Machine-learning estimates, not calculations

{"formula": "Ag(111) on a ScPO4(100) substrate", "xc": "surrogate r²SCAN+rVV10", "remark": "this method failed a lab check: a work of adhesion's change between two substrates", "interfacial cleavage energy [J/m2]": 0.56}
{"formula": "β-DyH2(111) on a tetragonal CoGa3(100) substrate", "xc": "surrogate r²SCAN+rVV10", "work of separation (WoS) [J/m2]": 1.83}
{"formula": "B2 PrCd(111) on a cubic SrCl2(111) substrate", "xc": "surrogate r²SCAN+rVV10", "remark": "this method failed a lab check: work of separation", "work of separation (WoS) [J/m2]": 0.32}
{"formula": "cubic TaC(100) on an ε-ZnO2H2(001) substrate", "xc": "surrogate r²SCAN+rVV10", "remark": "this method failed a lab check: work of separation", "work of separation (WoS) [J/m2]": 1.15}